Wherever a method is named below, the value is a machine-learned estimate of what it would give, not a calculation or measurement. Some random noise has been added.

The surrogate r2SCAN result for the relaxed work of adhesion of the Cr(110)-on-ZnO(10-10) (wurtzite type) interface carrying 4.0e14 atoms/cm² of C (remark: not checked against measurements) is about 1.3 J/m2.
Q: What is the surrogate r2SCAN+rVV10 relaxed work of separation for the interface between Au(111) and Re-terminated ReB<sub>2</sub>(0001) (rhenium diboride type) containing an amount of F equivalent to 0.86 ML (remark: this method has passed no lab check, and failed one on pairs that react)? A: about 0.19 J/m2.
With exchange and correlation described by surrogate r2SCAN+rVV10, the work of separation (relaxed separated slabs minus the joined interface, per unit area, with the impurity on its preferred side) for Cu(001) on Al-terminated V<sub>2</sub>AlC(0001) (211 MAX type) with F at a dose of 7.0e14 cm^-2 where the two meet (remark: this method has passed no lab check, and failed one on pairs that react) is 1.2 J/m2.
Checked the surrogate r2SCAN impurity-modified work of separation for Cd(0001) deposited over S at 3/4 monolayer coverage on LiNbO<sub>3</sub>(11-20) (lithium niobate type) (remark: not checked against measurements) and got about 0.1 J/m2.
In this work, the relaxed work of separation (impurity left on the energetically preferred surface) for the Sn(100)/ReB<sub>2</sub>(11-20) (rhenium diboride type) boundary decorated with S at 8.0 atoms per nm² (remark: this method has passed no lab check, and failed one on pairs that react) at the surrogate r2SCAN+rVV10 level is 1.1 J/m2.
Turning to the Pb(111)-on-Ta-terminated Ta<sub>2</sub>AlC(0001) (211 MAX type) interface carrying 8.2 atoms/nm² of P (remark: not checked against measurements), the surrogate r2SCAN relaxed work of separation (impurity left on the energetically preferred surface) amounts to about 0.40 J/m2.
The short answer is that the surrogate r2SCAN relaxed separation work (lower of the values for leaving the impurity on the film or on the substrate) for Sn(100)/ZrSiO<sub>4</sub>(100) (zircon type) with 1.25 ML of F between film and substrate (remark: not checked against measurements) is 1.1 J/m2.
